Surrogate-model predictions

film of IrGe4 (10-10) on Cr5B3 (112) / ML-predicted r²SCAN+rVV10 / work of separation: 4.06 J/m²